TiPt3(0001) surface (space group P6_3/mmc) | ML-r²SCAN | surface energy γ: 1.91 J/m^2
Pt3Sn(111) on HfO2(111) (baddeleyite structure) | ML-r²SCAN+rVV10 with HSE06 band edges | electron injection barrier: 2.32 eV
Cs2Ag12S7 (space group P-3) | ML-r²SCAN | hole effective mass mp*: 1.15 m_0
Zr5Al (space group Cmcm) | ML-r²SCAN | ΔHf: -0.14 eV atom⁻¹